Compound; Space group; Case; Theory; Remark; (0/−1) CTL above the VBM [eV]
LiCaSiO3(OH); P21; nitrogen incorporated on the oxygen sublattice; ML-r²SCAN with HSE06 band edges; further charges may be stable; 2.5
MgSnAs2; I-42d; As on Sn's site; ML-HSE; further charges may be stable; 1.3
Cd2ZnTe3; Cc; oxygen incorporated on the zinc sublattice; ML-DD-RSH-CAM; further charges may be stable; 1.1
Sr2LaTaSe6; C2/m; astatine incorporated on the selenium sublattice; ML-r²SCAN with HSE06 band edges; further charges may be stable; 1.6
C11H13N5; P-1; sulfur incorporated on the carbon sublattice; ML-HSE; further charges may be stable; 3.6
AgAs3P2Se2; P-4m2; silver monovacancy; ML-r²SCAN+rVV10 with HSE06 band edges; further charges may be stable; 0.1
Cu2Tb2Te3S; C2; antisite copper on the terbium sublattice; ML-r²SCAN+rVV10 with HSE06 band edges; "further charges may be stable; 4f levels left out"; 0.0
BeSe; F-43m; fluorine incorporated on the selenium sublattice; ML-DD-RSH-CAM; further charges may be stable; 3.5
Cd4Se3S; I-42m; arsenic incorporated on the sulfur sublattice; ML-HSE; further charges may be stable; 0.8
CdP2; Pna21; germanium incorporated on the phosphorus sublattice; ML-HSE; further charges may be stable; 0.7
Ag2MgGeTe3S; Cm; silver monovacancy; ML-r²SCAN+rVV10 with HSE06 band edges; further charges may be stable; 0.1
Ga2AsP; R3m; silicon incorporated on the phosphorus sublattice; ML-HSE; further charges may be stable; 0.0
BaMg2S3; Cmcm; As on S's site; ML-HSE; further charges may be stable; 1.4
SrF2; Fm-3m; fluorine monovacancy; ML-HSE; further charges may be stable; 8.5
AgCd2InS4; I-42m; Mn on In's site; ML-r²SCAN+rVV10 with HSE06 band edges; further charges may be stable; 0.8
KOsBeH7; P21; Os vacancy; ML-r²SCAN+rVV10 with HSE06 band edges; further charges may be stable; 3.5
Cs2InBTe5; P1; Cs on Te's site; ML-r²SCAN with HSE06 band edges; further charges may be stable; 1.1
InVO4; P2/c; magnesium incorporated on the indium sublattice; ML-HSE; further charges may be stable; 0.6
SrMgSbF; P4/nmm; Li on Mg's site; ML-HSE; further charges may be stable; 0.0
CuGa2AsTe2; I-4m2; nitrogen incorporated on the tellurium sublattice; ML-HSE; further charges may be stable; 0.0
Mg(OH)Br; Pnma; chlorine incorporated on the oxygen sublattice; ML-DD-RSH-CAM; further charges may be stable; 5.2
ScSiTe3; P-31m; Se on Te's site; ML-HSE; further charges may be stable; 1.5
RbBa2(HPO4)(PO4); P-1; rubidium monovacancy; ML-HSE; further charges may be stable; 0.8
Ca2NF; Fd-3m; lithium incorporated on the calcium sublattice; ML-HSE; further charges may be stable; 0.7
NiGaF5; C2/c; fluorine monovacancy; ML-DD-RSH-CAM; further charges may be stable; 7.6
FeS2; P63/mmc; antisite sulfur on the iron sublattice; ML-r²SCAN+rVV10 with HSE06 band edges; further charges may be stable; 1.2
CaGa2Si2O8; P-1; nitrogen incorporated on the oxygen sublattice; ML-DD-RSH-CAM; further charges may be stable; 5.2
Si3N4; Fd-3m; chromium incorporated on the silicon sublattice; ML-HSE; further charges may be stable; 3.0
Ag2InGaS4; I-4; nitrogen incorporated on the sulfur sublattice; ML-r²SCAN with HSE06 band edges; further charges may be stable; 0.7
Ti2Ta2O9; C2/m; V on Ta's site; ML-r²SCAN with HSE06 band edges; further charges may be stable; 2.6
KAlAs2S5; P1; sulfur monovacancy; ML-HSE; further charges may be stable; 2.2